Machine-learning estimates, not calculations

In on Mg's site next to Y on Mg's site in MgO (Fm-3m) was studied in estimated HSE06, where its pairing energy (isolated defects minus complex) for (In_Mg-Y_Mg)^- formed from In_Mg^0 + Y_Mg^0 + e⁻ equals 0.62 eV.

Within ML-predicted HSE06, the Y-Mn pair (Y_Si–Mn_i) in β-silicon nitride (P6_3/m) is found to have a pairing energy (isolated defects minus complex) for (Y_Si-Mn_i)^2- formed from Y_Si^- + Mn_i^- of -0.04 eV.

F on C's site next to interstitial Si in 4H-SiC (P63mc) was studied in ML-HSE06, where its pairing energy (isolated defects minus complex) for (F_C-Si_i)^0 formed from F_C^0 + Si_i^0 equals 4.77 eV.

The Zr-H pair (Zr_Ga–H_i) in zincblende gallium arsenide (F-43m) was studied in ML-HSE06, where its pairing energy (isolated defects minus complex) for (Zr_Ga-H_i)^2+ formed from Zr_Ga^+ + H_i^+ equals -0.18 eV.

Ti on Be's site next to interstitial Li in wurtzite BeO (P63mc) was studied in ML-estimated HSE06, where its pairing energy (isolated defects minus complex) for n-type limit, E_F = E_c equals 1.44 eV.

Within ML-predicted HSE06, Be substituting for Zr next to interstitial vanadium in monoclinic zirconia is found to have a pairing energy (isolated defects minus complex) for neutral pair from neutral constituents of 6.76 eV.

The Ag-H pair (Ag_Hf–H_i) in ordered Hf0.5Zr0.5O2 (Pc) (an ordered alloy) was studied in surrogate HSE06, where its pairing energy (isolated defects minus complex) for E_F = E_v + E_g/2 equals 1.15 eV.

Within ML-HSE06, the Ga-S pair (Ga_W–S_Se) in 2H-tungsten diselenide is found to have a pairing energy (isolated defects minus complex) for (Ga_W-S_Se)^0 formed from Ga_W^0 + S_Se^0 of 0.17 eV.

The Te-Cu pair (Te_Si–Cu_i) in diamond cubic silicon (Fd-3m) was studied in surrogate HSE06, where its pairing energy (isolated defects minus complex) for neutral pair from neutral constituents equals 0.61 eV.

Within estimated HSE06, the Se-Sn pair (Se_S–Sn_Zn) in cubic zinc sulfide is found to have a pairing energy (isolated defects minus complex) for p-type limit, E_F = E_v of -0.07 eV.

The Ba-Y pair (Ba_Hf–Y_Hf) in ferroelectric orthorhombic hafnium oxide was studied in estimated HSE06, where its pairing energy (isolated defects minus complex) for neutral pair from neutral constituents equals 0.47 eV.

The Fe-La pair (Fe_Al–La_Al) in wurtzite aluminum nitride was studied in ML-HSE06, where its pairing energy (isolated defects minus complex) for p-type limit, E_F = E_v equals 0.05 eV.